- CsCeGeS4 in P21: ML-r2SCAN+rVV10 and HSE06 largest clamped film e31f 0.252 C/m²
- HgAs4O7 in Pmn21: ML-r2SCAN largest clamped film e31f 0.37 C/m²
- RbCeSiAs₂S₉ in P321: ML-r2SCAN+rVV10 and HSE06 largest clamped film e31f 0.204 C/m²
- CsCeSnS₄ in P2₁: ML-r2SCAN+rVV10 and HSE06 largest clamped film e31f 0.229 C/m²
- Sr2GeSiN4 in I-4: ML-r2SCAN largest clamped film e31f 2.44 C/m²
- Na₃Eu₂(BO₃)₃ in Amm2: ML-r2SCAN largest clamped film e31f 0.51 C/m²
- Y₆Al₂SiS₁₄ in P3: ML-r2SCAN largest clamped film e31f 1.70 C/m²
- BaAu2GeSe3S in P1: ML-r2SCAN+rVV10 and r2SCAN largest clamped film e31f 0.314 C/m²
- Sr₂HgAs₂ in Cmc2₁: ML-r2SCAN+rVV10 and r2SCAN largest clamped film e31f 0.90 C/m²
- Hf₃ThO₈ in P1: ML-r2SCAN largest clamped film e31f 1.32 C/m²
- Ag₂GeSiTe₄ in Pmn2₁: ML-r2SCAN largest clamped film e31f 0.316 C/m²
- MgZnTe₂ in I4̄2m: ML-r2SCAN+rVV10 and r2SCAN largest clamped film e31f 0.056 C/m²
- CdCaAg₂Se₂F₂ in P4mm: ML-r2SCAN largest clamped film e31f 0.308 C/m²
- Ag₂CoSnS₄ in I4̄2m: ML-r2SCAN and PBEsol+U largest clamped film e31f 0.234 C/m²
- Sr2InCuBi2Se7 in C2: ML-r2SCAN+rVV10 and r2SCAN largest clamped film e31f 0.82 C/m²
- CsDyIn₄Fe₂S₁₀ in P222: ML-r2SCAN and HSE06 largest clamped film e31f 0.118 C/m²
- AgPSe₂ in R3m: ML-r2SCAN and PBEsol+U largest clamped film e31f 0.38 C/m²
- Sr₆Cu₃P₅ in P4₂mc: ML-r2SCAN largest clamped film e31f 0.157 C/m²
- NaBaB₃S₆ in Cc: ML-r2SCAN largest clamped film e31f 0.180 C/m²
- Nd₃(UO₆)(BO₃) in P6₃: ML-r2SCAN largest clamped film e31f 0.47 C/m²
- Al₂SnBi₃B₃O₁₄ in I4̄m2: ML-r2SCAN largest clamped film e31f 0.70 C/m²
- Sr₃Fe₃VSi₂O₁₄ in P321: ML-r2SCAN+U and HSE06 largest clamped film e31f 0.80 C/m²
- Sr₃Mg₃Cr₄O₁₅ in Cmc2₁: ML-r2SCAN largest clamped film e31f 0.62 C/m²
- SnAs₂O₇ in P2₁: ML-r2SCAN largest clamped film e31f 0.265 C/m²